{"compound": "Fe2(SeO4)3 (ferric selenate)", "space_group": "R-3, #148", "system": "(01-12) face, from the bulk band edges", "method": "ML-r2SCAN+U", "VBM depth below vacuum [eV]": 9.43}